ML-r²SCAN+rVV10 shifted to the HSE06 gap predicts that triclinic C10H18O4Zr2 in P-1 has a RI at 589 nm of 1.78.
ML-r²SCAN shifted to the HSE06 gap gives monoclinic SrMg2Sc2N4 in Cm a RI at 589 nm of 2.50.
ML-r²SCAN+rVV10 shifted to the HSE06 gap gives monoclinic Cs6KNa4CaBi4 in P2_1 a RI at 589 nm of 3.09.
ML-r²SCAN shifted to the HSE06 gap + spin-orbit coupling predicts that monoclinic Tl3AlS4 in C2 has a RI at 589 nm of 3.24.
ML-r²SCAN+rVV10 shifted to the HSE06 gap gives orthorhombic K2Li2Y2Au2SeCl12 in Pnma a RI at 589 nm of 2.02.
ML-r²SCAN+U shifted to the HSE06 gap predicts that SnWF6 in R-3 has a RI at 589 nm of 1.78.
ML-r²SCAN+U shifted to the HSE06 gap predicts that orthorhombic Pb2ZnMoO6 in Imm2 has a RI at 589 nm of 2.43.
ML-r²SCAN shifted to the HSE06 gap predicts that CsBe2Ag4HF12 in P4mm has a RI at 589 nm of 1.62.
ML-r²SCAN shifted to the HSE06 gap predicts that trigonal KGaAsH in P3m1 has a RI at 589 nm of 2.94.
ML-r²SCAN shifted to the HSE06 gap gives YCd4O(BO3)3 in Cm a RI at 589 nm of 1.85.
ML-r²SCAN+rVV10 shifted to the HSE06 gap gives monoclinic SrGdCl5 in C2/c a RI at 589 nm of 1.85.
ML-r²SCAN shifted to the HSE06 gap + spin-orbit coupling gives orthorhombic K2WOSe3 in Immm a RI at 589 nm of 2.97.
ML-r²SCAN shifted to the HSE06 gap predicts that orthorhombic Ca7ScSb21F44 in Pmmn has a RI at 589 nm of 2.35.
ML-r²SCAN shifted to the HSE06 gap predicts that tetragonal LiAlGe2As4 in I-42m has a RI at 589 nm of 3.62.
ML-r²SCAN shifted to the HSE06 gap predicts that Rb2HgSe2 in I4/mmm has a RI at 589 nm of 2.12.
ML-r²SCAN shifted to the HSE06 gap predicts that tetragonal KMgPS4 in I-4 has a RI at 589 nm of 2.01.